Estimates for ideal, clean interfaces

Formula & Method & Work of separation [J/m²] \\
\hline
F-43m ZnS(110) on I-42m Cu2ZnGeSe4(001) & ML-r2SCAN+rVV10 & 0.45 \\